Compound & Space group & System & Method & Remark & Result \\
\hline
monoclinic Ga$_{7}$LaO$_{12}$ & P2$_{1}$/c, No. 14 & - & ML-GW (G0W0 from HSE06) & - & predicted band gap 5.75 eV \\
a-Hf$_{0.84}$Te$_{0.09}$Al$_{0.07}$O$_{1.965}$ & - & - & ML-r2SCAN with HSE06's shift & a learned potential made the glass; this method failed a lab check & predicted optical band gap (Tauc) 4.66 eV \\
Ti3WC4 & R-3m & - & ML-r²SCAN & - & intraband plasma frequency 4.36 eV \\
LaIr5Si & P4/mmm & - & ML-r²SCAN & - & bulk elastic modulus 217 GPa \\
monoclinic CsSbP$_{2}$O$_{8}$ & C2/m, No. 12 & (201) facet & ML-r²SCAN & - & ionization energy 7.03 eV \\
amorphous Sb95Y5 oxynitride with 21% N & - & - & ML-r²SCAN & a learned potential made the glass & predicted band gap including tail states 2.14 eV \\
hexagonal RuMo$_{4}$WC$_{6}$ & P$\bar{6}$2m, No. 189 & - & ML-r²SCAN & - & bulk elastic modulus 367 GPa \\
Ti3Pd5 on ZnTe(001) & - & - & ML-r²SCAN & - & γ$_{int}$ 0.58 J m-2 \\